Estimated by a model fitted to DFT

surrogate r2SCAN+rVV10 predicts that cubic vanadium nitride (100) on top of cubic barium zirconate (110) (remark: this method failed a lab check: work of separation) has a work of separation per unit area of 1.14 J m⁻².
surrogate r2SCAN+rVV10 predicts that cubic copper (110) on top of tetragonal trinickel phosphide (110) has a work of separation per unit area of 2.91 J m⁻².
surrogate r2SCAN+rVV10 predicts that tetragonal magnesium silicon arsenide (101) on top of orthorhombic PtGeSe (010) has a work of separation per unit area of 0.76 J m⁻².
surrogate r2SCAN+rVV10 gives cubic boron phosphide (110) on top of trigonal SrMg₂N₂ (0001) a work of separation per unit area of 0.96 J m⁻².
surrogate r2SCAN+rVV10 gives Pm-3m TbHg(111) on P63/mmc Nb2GaC(0001) a work of separation per unit area of 3.22 J m⁻².
surrogate r2SCAN+rVV10 predicts that cubic ZrRh₃ (100) on top of tetragonal NbGa₃ (101) has a work of separation per unit area of 4.2 J m⁻².
surrogate r2SCAN+rVV10 predicts that a zirconium (0001) coating on tantalum pentoxide (100) (remark: this method failed a lab check: a work of adhesion's change between two substrates) has an interface separation energy of 3.08 J m⁻².
surrogate r2SCAN+rVV10 gives cubic lead telluride (100) on top of monoclinic dicopper tin trisulfide (010) a work of separation per unit area of 0.64 J m⁻².
surrogate r2SCAN+rVV10 gives hexagonal tantalum diboride (101̄1) on top of cubic YPt₃ (100) a work of separation per unit area of 3.78 J m⁻².
surrogate r2SCAN+rVV10 gives cubic cobalt disilicide (110) on top of hexagonal potassium antimonide (0001) (remark: this method failed a lab check: work of separation) a work of separation per unit area of 0.86 J m⁻².
surrogate r2SCAN+rVV10 gives tetragonal Ca₄P₂O (001) on top of tetragonal silver indium telluride (001) a work of separation per unit area of 1.13 J m⁻².
surrogate r2SCAN+rVV10 gives cubic copper tantalum sulfide (100) on top of cubic potassium iodide (100) a work of separation per unit area of 0.51 J m⁻².
surrogate r2SCAN+rVV10 gives cubic Co₂FeAl (111) on top of tetragonal dititanium nitride (111) a work of separation per unit area of 4.33 J m⁻².
surrogate r2SCAN+rVV10 predicts that P63/mmc Tm(10-10) on P42/mnm TiO2(100) (remark: this method failed a lab check: work of separation) has a work of separation per unit area of 3.01 J m⁻².
surrogate r2SCAN+rVV10 gives cubic lead (100) on top of orthorhombic bismuth metasilicate (100) (remark: this method failed a lab check: work of separation) a work of separation per unit area of 0.59 J m⁻².
surrogate r2SCAN+rVV10 predicts that hexagonal Hf₃Al₃C₅ (0001) on top of cubic ScRh₃ (100) has a work of separation per unit area of 4.77 J m⁻².